Machine-learning estimates, not calculations

ML-predicted hybrid DFT (HSE06) run on diamond cubic Si in Fd3̄m, Te on a lattice site paired with the Co interstitial (Te_Si–Coᵢ) finished: association energy (Te_Si× + Coᵢ• → (Te_Si-Coᵢ)•, positive means attraction) = 0.45 eV
estimated hybrid DFT (HSE06) run on α-Al₂O₃ in R3̄c, substitutional As on the O site paired with substitutional Be on the Al site (AsO–BeAl) finished: association energy (As_O× + Be_Al′ → (As_O-Be_Al)′, positive means attraction) = 0.69 eV
ML-predicted hybrid DFT (HSE06) run on tetragonal SnO, Be interstitial paired with the H interstitial (Beᵢ–Hᵢ) finished: association energy (neutral defects, positive means attraction) = -0.08 eV
estimated hybrid DFT (HSE06) run on C in Fd-3m, Cl on C's site next to interstitial Cr finished: association energy (neutral defects, positive means attraction) = 4.72 eV
ML-predicted hybrid DFT (HSE06) run on wurtzite GaN in P6₃mc, substitutional Ge on the Ga site paired with substitutional Se on the N site (GeGa–SeN) finished: association energy (Ge_Ga• + Se_N• → (Ge_Ga-Se_N)••, positive means attraction) = -0.7 eV
estimated hybrid DFT (HSE06) run on β-Si3N4 in P63/m, Nb on Si's site next to interstitial O finished: association energy (Nb_Si× + Oᵢ′′ → (Nb_Si-Oᵢ)′′, positive means attraction) = 1.08 eV
ML-estimated hybrid DFT (HSE06) run on cubic Y₂O₃, substitutional B on the Y site paired with substitutional Si on the Y site (BY–SiY) finished: association energy (B_Y′′ + Si_Y′ → (B_Y-Si_Y)′′′, positive means attraction) = 1 eV
surrogate hybrid DFT (HSE06) run on rhombohedral AlLaO₃, substitutional Re on the Al site paired with substitutional Sb on the Al site (ReAl–SbAl) finished: association energy (Re_Al• + Sb_Al•• → (Re_Al-Sb_Al)•••, positive means attraction) = -0.17 eV
surrogate hybrid DFT (HSE06) run on A-La₂O₃, substitutional Mn on the La site paired with a La monovacancy (MnLa–VLa) finished: association energy (Mn_La• + V_La× → (Mn_La-V_La)•, positive means attraction) = 0.79 eV
surrogate hybrid DFT (HSE06) run on ferroelectric orthorhombic HfO₂, substitutional Cd on the Hf site paired with the vanadium interstitial finished: association energy (Cd_Hf′′ + vanadiumᵢ′ → (Cd_Hf-vanadiumᵢ)′′′, positive means attraction) = 0.18 eV
estimated hybrid DFT (HSE06) run on 4H-SiC in P6₃mc, substitutional Bi on the Si site paired with substitutional Sc on the Si site (BiSi–ScSi) finished: association energy (Bi_Si• + Sc_Si′ → (Bi_Si-Sc_Si)×, positive means attraction) = 0.43 eV
surrogate hybrid DFT (HSE06) run on w-AlN, substitutional Li on the Al site paired with substitutional Mn on the Al site (LiAl–MnAl) finished: association energy (Li_Al′′ + Mn_Al′ → (Li_Al-Mn_Al)′′′, positive means attraction) = -1.06 eV
surrogate hybrid DFT (HSE06) run on monoclinic ZrO2 in P21/c, Fe on Zr's site next to interstitial H finished: association energy (Fe_Zr′ + Hᵢ• → (Fe_Zr-Hᵢ)×, positive means attraction) = 0.51 eV
ML-hybrid DFT (HSE06) run on sphalerite ZnSe, substitutional O on the Se site paired with substitutional Zr on the Zn site (OSe–ZrZn) finished: association energy (Fermi level in the middle of the gap, positive means attraction) = 0.24 eV
ML-hybrid DFT (HSE06) run on quartz (SiO₂) in P3₂21, substitutional Mg on the Si site paired with a Si monovacancy (MgSi–VSi) finished: association energy (Mg_Si′ + V_Si× → (Mg_Si-V_Si)′, positive means attraction) = 2.79 eV
ML-predicted hybrid DFT (HSE06) run on beta-Ga₂O₃, substitutional C on the O site paired with the N interstitial (C_O–Nᵢ) finished: association energy (Fermi level at the conduction band minimum, positive means attraction) = 0.56 eV
ML-predicted hybrid DFT (HSE06) run on cubic GaAs, substitutional C on the Ga site paired with substitutional In on the Ga site (CGa–InGa) finished: association energy (C_Ga′ + In_Ga× → (C_Ga-In_Ga)′, positive means attraction) = 0.2 eV
ML-predicted hybrid DFT (HSE06) run on hafnon (HfSiO₄), substitutional Ga on the Si site paired with substitutional Ge on the Hf site (GaSi–GeHf) finished: association energy (neutral defects, positive means attraction) = 0.58 eV
ML-predicted hybrid DFT (HSE06) run on zinc-blende SiGe in F4̄3m, substitutional Zn on the Si site paired with a Ge monovacancy (ZnSi–VGe), long-range-ordered alloy finished: association energy (Zn_Si′′ + V_Ge× → (Zn_Si-V_Ge)′′, positive means attraction) = 1.14 eV
surrogate hybrid DFT (HSE06) run on CuAu-type GaInAs₂, substitutional B on the In site paired with substitutional Ni on the In site (BIn–NiIn), long-range-ordered alloy finished: association energy (Fermi level in the middle of the gap, positive means attraction) = -0.1 eV
ML-estimated hybrid DFT (HSE06) run on rutile TiO2 in P42/mnm, Te on O's site next to interstitial Cu finished: association energy (Fermi level at the host's own trapped hole's level, positive means attraction) = -0.7 eV
surrogate hybrid DFT (HSE06) run on B1 MgO, K interstitial paired with the Ni interstitial (Kᵢ–Niᵢ) finished: association energy (neutral defects, positive means attraction) = 0.22 eV
ML-estimated hybrid DFT (HSE06) run on wurtzite ZnO, substitutional S on the O site paired with substitutional Ti on the Zn site (SO–TiZn) finished: association energy (S_O× + Ti_Zn• → (S_O-Ti_Zn)•, positive means attraction) = -0.08 eV
ML-estimated hybrid DFT (HSE06) run on zinc-blende InP in F4̄3m, substitutional Ga on the In site paired with substitutional O on the P site (GaIn–OP) finished: association energy (neutral defects, positive means attraction) = 0.12 eV
estimated hybrid DFT (HSE06) run on CaF2 in Fm-3m, Mg on Ca's site next to interstitial Na finished: association energy (Mg_Ca× + Naᵢ× → (Mg_Ca-Naᵢ)×, positive means attraction) = 0.81 eV
ML-predicted hybrid DFT (HSE06) run on monoclinic ZrHfO₄ in Pc, substitutional B on the Zr site paired with substitutional Ta on the Zr site (BZr–TaZr), long-range-ordered alloy finished: association energy (B_Zr′ + Ta_Zr• → (B_Zr-Ta_Zr)×, positive means attraction) = 0.46 eV
surrogate hybrid DFT (HSE06) run on zinc-blende GaP in F-43m, C on P's site next to interstitial C finished: association energy (C_P′ + Cᵢ× → (C_P-Cᵢ)′, positive means attraction) = 1.2 eV
surrogate hybrid DFT (HSE06) run on wurtzite BeO in P63mc, Ta on Be's site next to a vacancy of Be finished: association energy (Fermi level at the conduction band minimum, positive means attraction) = -1.36 eV
estimated hybrid DFT (HSE06) run on cassiterite (SnO₂), substitutional K on the Sn site paired with the H interstitial (K_Sn–Hᵢ) finished: association energy (Fermi level at the valence band maximum, positive means attraction) = 0.35 eV
ML-estimated hybrid DFT (HSE06) run on 2H-MoS₂ in P6₃/mmc, substitutional Al on the Mo site paired with substitutional Li on the Mo site (AlMo–LiMo) finished: association energy (Al_Mo′′ + Li_Mo′ → (Al_Mo-Li_Mo)′′′, positive means attraction) = 0.32 eV